Estimates for ideal, clean interfaces

Mn5Si3-type Ti5Si3(10-10) on top of orthorhombic GdAlO3(001) was studied in ML-estimated r2SCAN+rVV10 (remark: this method failed a lab check: work of separation), where its work of separation equals 2.62 J/m².
P6/mmm LaZn5(0001) on P21/c Pt5Se4(001) was studied in ML-estimated r2SCAN+rVV10, where its work of separation equals 1.94 J/m².
tetragonal ZrSiS(001) on top of face-centered cubic Pt(100) was studied in ML-estimated r2SCAN+rVV10, where its work of separation equals 2.14 J/m².
Within ML-estimated r2SCAN+rVV10, tetragonal Mo3B2(201) on top of rhombohedral double perovskite Ba2BiSbO6(11-20) (remark: this method failed a lab check: work of separation) is found to have a work of separation of 2.14 J/m².